Surrogate-model predictions

- monoclinic ZrO2 (space group P21/c), Zn on Zr's site next to a vacancy of O: estimated HSE06 binding energy (attraction positive) for Zn_Zr(-2) + v_O(0) → Zn_Zr–v_O(-2) 0.89 eV
- rutile SnO2 (space group P42/mnm), substitutional In on the Sn site as a nearest neighbour of Cu on the Sn sublattice: ML-HSE06 E_B (neutral) 0.96 eV